# Neural-network predictions (not first-principles results)

When amorphous Al72As28 oxynitride with 23% N is calculated with ML-r2SCAN (remark: a learned potential made the glass), the form. energy is -2.4 eV atom⁻¹.

We ran ML-r2SCAN on HfO2 with a Ca3Mo overlayer (remark: a learned potential made the glass) and found that its unrelaxed Wad is 2.9 J/m².